However they are worded, all statements below give machine-learned estimates of the named method's results, not calculations or measurements. Some random noise has been added.

System: N-terminated TaN(11-21) (ε-TaN structure) coated with Ni(111), with 4.8 atoms/nm² of O at the boundary (remark: not checked against measurements); functional: ML-r2SCAN; film-substrate work of separation (including relaxation, with the impurity remaining on the surface where it is more stable): about 1.26 J/m2.
The ML-r2SCAN result for the relaxed separation work of the Rh(111)/MgO(110) (rock salt structure) interface with Si at 0.30 monolayer coverage (remark: not checked against measurements) is 2.5 J/m2.
This section concerns Ag(111) on OsO2(101) (rutile structure) with B at 0.62 monolayer coverage where the two meet (remark: not checked against measurements), whose interfacial work of separation in ML-r2SCAN is 0.5 J/m2.
Applied to the In(101)/TaN-terminated Ta2N(11-21) (ε-Fe2N structure) stack with 5.9e14 N atoms per square centimetre between the layers (remark: not checked against measurements), ML-r2SCAN gives the impurity-modified work of separation as 0.4 J/m2.
The ML-r2SCAN+rVV10 functional places the relaxed separation work (lower of the values for leaving the impurity on the film or on the substrate) for Pb(001) deposited over B impurities at 1.3e15 cm⁻² on TaSi2(10-11) (C40 structure) (remark: this method has passed no lab check, and failed one on pairs that react) at 1.03 J/m2.
